Estimated by a model fitted to DFT

{"formula": "baddeleyite-type hafnium(IV) oxide", "case": "Ni_i–In_Hf complex", "xc": "estimated HSE06", "Eb (positive means attraction) for In_Hf[−1] + Ni_i[+2] -> (In_Hf–Ni_i)[+1] [eV]": 0.82}